A fitted model's guesses:

Al1 Hf3 Ni3 Pd1 Sn2 [P1] by ML-DFT-r2SCAN => formation energy with SOC -0.6 eV/atom
La2 Ni12 P7 [P-6] by ML-DFT-r2SCAN => volume-normalised absorption cross-section of a small spherical particle in water over 400–700 nm 18 μm²/μm³